1. Er2Sn2O7 (space group Fd-3m): ML-DFT (r2SCAN) Debye sound velocity v_D 3.99 km s⁻¹
2. Hf7Sn3N2 (space group I4/mmm): ML-DFT (r2SCAN) Young modulus 124 GPa